# Machine-learning estimates for possibly hypothetical materials

YAg4Sn2P5Se4 (P-421c, #114) by ML-r2SCAN + spin-orbit coupling → SOC-induced valence-band spin splitting 0.13 meV
H2SO4 (P212121, #19) by ML-r2SCAN+rVV10 → second-order elastic constant C13 7 GPa
NaScSe2 (P21/c, #14) by ML-r2SCAN+rVV10 → energy of the next conduction band above the lowest one 0.04 eV
Sn(BF4)F (P4/n, #85) by ML-r2SCAN shifted to the HSE06 gap → optical constant n at 589 nm 1.63
CuPZn (Cmce) by ML-r²SCAN → TMF 108 K
ordered Hg0.5Mg0.5Te (Pna21, #33), evaluated at temperature T = 300 K by ML-r2SCAN+rVV10 → lattice thermal conductivity κl in the c direction 0.69 W/m·K
Rb2TlVSe4 (I-42m, #121) by ML-r2SCAN+rVV10 → effective mass of electrons in the (001) plane 1.69 mₑ
Sn3PdBi3 (C2/m) by ML-r2SCAN+rVV10 → ρ × λ (worst axis) 24.6 ×10⁻¹⁶ Ω m²
Ni3GeP (Cm, #8) by ML-r²SCAN → vl 5.73 km/s
Eu3Pd4P4 (Pmmm, #47) by ML-r²SCAN → Debye characteristic temperature 312 K
Ca2RhAu (P4/mmm) by ML-r²SCAN → reflectance at 650 nm 71.8 %
YIn5Al (P4/mmm, #123) by ML-r²SCAN → R at the reflectance dip 66.5 %
Na5(AsO4)Se (P21) by ML-r²SCAN → theoretical minimum κL 0.88 W/m·K
Sr4OF6 (P42/nmc, #137) by ML-r²SCAN → second-order elastic constant C44 29.3 GPa
Ru3B2 (Imma), (001) surface by ML-r²SCAN → direction-averaged surface stress (tensile positive) 1.95 N/m
CsK2GdB2Se11 (P21) by ML-r2SCAN+rVV10 → phonon contribution to the Helmholtz free energy (T = 600 K) -185 meV/atom
Gd2MoO6 (P2/c, #13) by ML-r²SCAN → energy difference from the first conduction band to the next with the same spin 0.01 eV
P10H9TiO6Zn (P-1, #2) by ML-r2SCAN+rVV10 → estimated Eg^dir 1.24 eV
CsNiO (Pna21, #33) by ML-r2SCAN+rVV10 and r2SCAN → polaron binding energy E_pol (electron) 95 meV
CaGeO3 (P-1), Li on Ca's site by ML-r2SCAN with HSE06 band edges (remark: further charges may be stable) → Ec − ε(0/1−) 3.82 eV
Pb(001) bonded to SrO-terminated SrTiO3(001) by ML-r2SCAN+rVV10 (remark: this method failed a lab check) → work of adhesion (limited to the metal's work of cohesion) 0.465 J m⁻²
La2CuTiN (P21/m, #11) by ML-r2SCAN+rVV10 → reflectance at 450 nm 45.2 %
LuAlSi (P-6m2) by ML-r²SCAN → free-carrier plasma energy without interband screening 2.81 eV
Co2Mn3Sn(PO4)6 (P1, #1) by ML-r2SCAN+U → cell volume per atom 11.9 Å^3/atom